Crystal	Symmetry	Method	Electronic contribution to the dielectric constant from r2SCAN
Li3Y4AgSe2S6	R-3m	ML-r2SCAN	5.67